Estimates for ideal, clean interfaces

P6/mmm SrPd5(10-10) on Pnma BaCu2Se2(100) by ML-estimated r2SCAN+rVV10 (remark: this method failed a lab check: work of separation) → work of separation 2.53 J/m2
P-6m2 WC(10-10) on Fm-3m Ir2P(100) by ML-estimated r2SCAN+rVV10 → work of separation 6.36 J/m2
CoB (110) on top of LiZn (100) by ML-estimated r2SCAN+rVV10 → work of separation 3.06 J/m2
RbTmO₂ (0001) on top of SrHfO₃ (001) by ML-estimated r2SCAN+rVV10 → work of separation 0.29 J/m2
Sn (100) on top of K₃P (0001) by ML-estimated r2SCAN+rVV10 (remark: this method failed a lab check: work of separation) → work of separation 0.47 J/m2
P42/mnm TaO2(101) on Pnnm FeP2(001) by ML-estimated r2SCAN+rVV10 (remark: this method failed a lab check: work of separation) → work of separation 2.76 J/m2
PbSe (100) on top of TiPtSn (100) by ML-estimated r2SCAN+rVV10 → work of separation 1.52 J/m2
Zr (101̄0) on top of Cu₂CdSiSe₄ (110) by ML-estimated r2SCAN+rVV10 (remark: this method failed a lab check: work of separation) → work of separation 2.01 J/m2
Fddd TiSi2(010) on P63/mmc Co(10-10) by ML-estimated r2SCAN+rVV10 → work of separation 4.31 J/m2
TiTc (100) on top of YB₂ (112̄0) by ML-estimated r2SCAN+rVV10 → work of separation 4.35 J/m2
Pm-3m ThTe(111) on Fm-3m LaTe(100) by ML-estimated r2SCAN+rVV10 → work of separation 1.23 J/m2
Pmmn RuB2(001) on Pmc21 AlInN2(010) [wurtzite (10-10)] by ML-estimated r2SCAN+rVV10 (remark: this method failed a lab check: work of separation) → work of separation 2.62 J/m2